Surrogate-model predictions

Crystal & Space group & System & Method & Result \\
\hline
monoclinic HfO2 & P21/c & substitutional Sc on the Hf sublattice next to Si at a Hf site & ML-predicted HSE06 & charge-conserving binding energy for Sc_Hf(-1) + Si_Hf(-2) → Sc_Hf–Si_Hf(-3) -0.19 eV \\
α-Al2O3 & - & complex of Sn on the Al site and a Zr atom occupying an Al site & estimated HSE06 & energy gain upon Sn_Al(+1) + Zr_Al(+1) → Sn_Al–Zr_Al(+2) -0.39 eV \\